Estimated by a model fitted to DFT

α-quartz SiO2, complex of a vacancy left by a missing Si atom and a single K interstitial at nearest-neighbour separation by ML-predicted HSE06 → binding energy in the neutral charge state 6.55 eV
monoclinic ZrO2 (P21/c), Hf on Zr's site next to interstitial vanadium (V, which isn't a vacancy) by surrogate DFT-HSE06 → binding energy (positive if they attract) (Hf_Zr(0) + vanadium_i(+1) → Hf_Zr–vanadium_i(+1)) 0.04 eV
4H-SiC, P_Si-Zr_C pair by ML-estimated HSE06 → binding energy for E_F pinned at the valence band's top -0.18 eV
alpha-Al2O3 (R-3c), nearest-neighbor pair of Sr replacing an Al atom and C in place of one O atom by ML-HSE06 → pair binding energy for a Fermi level at the conduction band's bottom -0.58 eV
wurtzite GaN, nearest-neighbor pair of interstitial Ga and Ge on the Ga site by ML-HSE06 → pair binding energy (Ge_Ga(+1) + Ga_i(+1) → Ge_Ga–Ga_i(+2)) -0.23 eV
Hf0.5Zr0.5O2 in hafnia's polar orthorhombic form, with Hf and Zr in alternate (001) planes, K-on-Hf substitution and a single Be interstitial on neighbouring sites by estimated HSE06 → binding energy with pair and constituents neutral 7.03 eV
polar orthorhombic HfO2, Si on O's site next to Sr on Hf's site by ML-HSE06 → neutral binding energy 5.07 eV